Within ML-DFT (r2SCAN), Sr3Ti on amorphous SiO2 (remark: a learned potential made the glass; this method failed a lab check) is found to have an effective work function of 2.91 eV.
Within ML-DFT (r2SCAN), Ba3Ni on amorphous Al2O3 (remark: a learned potential made the glass; this method failed a lab check) is found to have an effective work function of 3.23 eV.
Within ML-DFT (r2SCAN), crystalline Ta3HfC4 on amorphous HfO2 with 7 O/nm² between them (remark: a learned potential made the glass; this method failed a lab check) is found to have an effective work function of 3.86 eV.
Within ML-DFT (r2SCAN), a film of MgTi on a-HfO$_2$, with 4.5 interfacial O atoms per nm² (remark: a learned potential made the glass; this method failed a lab check) is found to have an effective work function of 3.44 eV.
Within ML-DFT (r2SCAN), a film of largely disordered Al$_3$Mg on a-HfO$_2$ (remark: a learned potential made the glass; this method failed a lab check) is found to have an effective work function of 3.42 eV.
Within ML-DFT (r2SCAN), a film of crystalline IrNi on a-Al$_2$O$_3$ (remark: a learned potential made the glass; this method failed a lab check) is found to have an effective work function of 5.13 eV.
Within ML-DFT (r2SCAN), crystalline Zr3WC4 on amorphous HfO2 with 7 O/nm² between them (remark: a learned potential made the glass; this method failed a lab check) is found to have an effective work function of 3.87 eV.
a film of V$_3$Be on a-SiO$_2$ was studied in ML-DFT (r2SCAN) (remark: a learned potential made the glass; this method failed a lab check), where its effective work function equals 3.99 eV.
Within ML-DFT (r2SCAN), Ru3Os on amorphous Al2O3 with 2 O/nm² between them (remark: a learned potential made the glass; this method failed a lab check) is found to have an effective work function of 4.85 eV.
Within ML-DFT (r2SCAN), a film of BiMg on a-HfO$_2$ (remark: a learned potential made the glass; this method failed a lab check) is found to have an effective work function of 3.46 eV.
Within ML-DFT (r2SCAN), a film of Al$_3$Sr on a-Al$_2$O$_3$ (remark: a learned potential made the glass; this method failed a lab check) is found to have an effective work function of 3.36 eV.
Within ML-DFT (r2SCAN), a film of Ir$_3$Cd on a-Al$_2$O$_3$ (remark: a learned potential made the glass; this method failed a lab check) is found to have an effective work function of 4.29 eV.